Rough figures, taken from calculations and perturbed at random.

Using approximate DFT-HSE06, we find that the association energy for neutral pair from neutral constituents (isolated defects minus complex) for the Sn–S complex (Sn_Ge–S_Ge) in diamond-cubic Ge is about 0.29 eV.
We consider N on O's site next to Si on Zr's site in monoclinic ZrO2 (P21/c), for which the approximate DFT-HSE06 association energy for neutral pair from neutral constituents (isolated defects minus complex) is about 0.5 eV.
The approximate DFT-HSE06 result for the association energy for neutral pair from neutral constituents (isolated defects minus complex) of the H–Si complex (H_i–Si_Zr) in monoclinic ZrO2 (P21/c) is about 1.0 eV.
Density functional theory with approximate DFT-HSE06 puts the association energy for neutral pair from neutral constituents (isolated defects minus complex) for the Sr–Mg complex (Sr_Hf–Mg_Hf) in ferroelectric orthorhombic HfO2 (remark: the host may rearrange around Mg_Hf–Sr_Hf(0); the host may rearrange around Mg_Hf(0)) at about 1.6 eV.
